# Predictions of a model fitted to DFT for known or invented materials (not calculations)

crystal & functional & remark & static dielectric constant \\
\hline
As₃₅Se₃₅S₃₀ glass & ML-r2SCAN & a learned potential made the glass & 9.5 \\
80SnO₂·13ZrO₂·7ZnO glass & ML-r2SCAN & a learned potential made the glass & 15.5 \\
95.3ZrO₂·4.7Al₂O₃ glass & ML-r2SCAN & a learned potential made the glass & 22.9 \\
amorphous Zr56Ca29Al15 oxide & ML-r2SCAN & a learned potential made the glass & 18.1 \\
29Ga₂O₃-43.9SiO₂-27.1CaO glass (mol%) & ML-r2SCAN & a learned potential made the glass & 8.6 \\
amorphous In50Y22Sn15Ga13 oxide & ML-r2SCAN & a learned potential made the glass & 16.0 \\
amorphous Si62Sn38 oxide & ML-r2SCAN & a learned potential made the glass & 6.68 \\
amorphous In64P19Cu17 oxide & ML-r2SCAN & a learned potential made the glass & 13.5 \\
amorphous Zr51Hf26Ni16Si7 oxide & ML-r2SCAN & a learned potential made the glass & 19.7 \\
Ti₄₅Ge₁₆Te₃₉ glass & ML-r2SCAN & a learned potential made the glass & 20.0 \\
amorphous Zn83Hf17 oxide & ML-r2SCAN & a learned potential made the glass & 14.3 \\
79.1SnO₂-6Al₂O₃-11ZnO-3.8Ga₂O₃ glass (mol%) & ML-r2SCAN & a learned potential made the glass & 14.0 \\
85.7SiO₂-9.7P₂O₅-4.6La₂O₃ glass (mol%) & ML-r2SCAN & a learned potential made the glass & 4.98 \\
85.6ZrO₂·7Ga₂O₃·7.5TiO₂ glass & ML-r2SCAN & a learned potential made the glass & 22.5 \\
75.8MgO-14.9Al₂O₃-7.5P₂O₅-1.9Na₂O glass (mol%) & ML-r2SCAN & a learned potential made the glass & 8.6 \\
amorphous As43Ge14Se25S18 & ML-r2SCAN & a learned potential made the glass & 10.7 \\
Ge₅₇Te₂₄S₁₉ glass & ML-r2SCAN & a learned potential made the glass & 25.8 \\
50.4Al₂O₃-40.6SiO₂-9HfO₂ glass (mol%) & ML-r2SCAN & a learned potential made the glass & 7.6 \\
Sb₄₄Te₉Se₄₇ glass & ML-r2SCAN & a learned potential made the glass & 33.1 \\
amorphous Mg85Ca15 oxynitride with 20% N & ML-r2SCAN & a learned potential made the glass & 11.4 \\
75SiO₂-21.2Al₂O₃-3.8B₂O₃ glass (mol%) & ML-r2SCAN & a learned potential made the glass & 4.76 \\
89Nb₂O₅·11Y₂O₃ glass & ML-r2SCAN & a learned potential made the glass & 23.0 \\
Si₀.₅₇B₀.₄₃O₁.₃₄₃N₀.₂₉₅ glass & ML-r2SCAN & a learned potential made the glass & 4.13 \\
88.7B₂O₃·11.3ZrO₂ glass & ML-r2SCAN & a learned potential made the glass & 4.13 \\